ML-DFT-r2SCAN predicts that Y<sub>3</sub>Ti<sub>3</sub>Mn<sub>6</sub>Ir<sub>6</sub>N<sub>2</sub> in #3 has a bulk modulus of 157 GPa. ML-DFT-PBEsol gives Ac<sub>2</sub>RuBGe<sub>2</sub> in #115 a bulk modulus of 70 GPa. ML-r2SCAN+U gives Mg4CdZnNiO7 in R3m a bulk modulus of 164 GPa. ML-r2SCAN+rVV10 predicts that ZrTiZn<sub>6</sub>S<sub>10</sub> in #51 has a bulk modulus of 69 GPa.